Ba2Ag3PSi4 (space group P-4m2) was studied in ML-r2SCAN, where its elastic modulus c66 equals 32.3 GPa.

Gd2Zr4O11 (space group C2/c) was studied in ML-r2SCAN, where its elastic modulus c66 equals 69.8 GPa.

MgCu4O8 (space group Pc) was studied in ML-r2SCAN+U, where its elastic modulus c66 equals 38.9 GPa.

Sr2LaNbN4 (space group Pmn21) was studied in ML-r2SCAN, where its elastic modulus c66 equals 15.5 GPa.